Surrogate-model predictions

At the estimated r2SCAN+rVV10 level, Cr(100) [Im-3m] on CuAl<sub>2</sub>(101) [I4/mcm] shows a work of separation of 3.04 J/m².

According to estimated r2SCAN+rVV10, Fm-3m LuS(100) on I4/mcm Zr2Si(101) has a work of separation of 1.83 J/m².

At the estimated r2SCAN+rVV10 level, I4/mmm TaNi2(001) on R-3m Ba3Nb2O8(0001) (remark: this method failed a lab check: work of separation) shows a work of separation of 0.49 J/m².

According to estimated r2SCAN+rVV10, I41md NbAs(001) on P213 RhSi(100) has a work of separation of 4.65 J/m².

At the estimated r2SCAN+rVV10 level, PtIn<sub>2</sub>(110) [Fm-3m] on CuInSe<sub>2</sub>(110) [I-42d] (remark: this method failed a lab check: work of separation) shows a work of separation of 0.96 J/m².

According to estimated r2SCAN+rVV10, AlInN<sub>2</sub>(010) [Pmc2<sub>1</sub>] [wurtzite (10-10)] on Sr<sub>2</sub>Si(001) [Pnma] has a work of separation of 1.63 J/m².

According to estimated r2SCAN+rVV10, YRh<sub>2</sub>(100) [Fd-3m] on ZnSe(110) [F-43m] (remark: this method failed a lab check: work of separation) has a work of separation of 1.54 J/m².

According to estimated r2SCAN+rVV10, CdS(10-10) [P6<sub>3</sub>mc] on BeTe(111)B [F-43m] has a work of separation of 0.84 J/m².

According to estimated r2SCAN+rVV10, Pm-3m TiRu(111) on P63/mmc Tm(0001) has a work of separation of 4.03 J/m².

According to estimated r2SCAN+rVV10, In(101) [I4/mmm] on Ge(110) [Fd-3m] (remark: this method failed a lab check: work of separation) has a work of separation of 1.36 J/m².

At the estimated r2SCAN+rVV10 level, PtTe<sub>2</sub>(0001) [P-3m1] on CuI(10-10) [P6<sub>3</sub>mc] (remark: this method failed a lab check: work of separation) shows a work of separation of 0.46 J/m².

At the estimated r2SCAN+rVV10 level, Pa-3 PtP2(100) on Pm-3m BaSnO3(100) shows a work of separation of 2.28 J/m².